## Cl8Fe2Hf (space group C2/m)
ML-r²SCAN+U results
predicted change in band gap per unit volumetric strain: 0.7 eV

## Fe3Ni6ReSi4 (space group P-3m1)
ML-DFT-r2SCAN results
remark: probably metallic, and in good metals electrons carry most of the heat
minimum lattice thermal conductivity κ_min: 1.4 W/m·K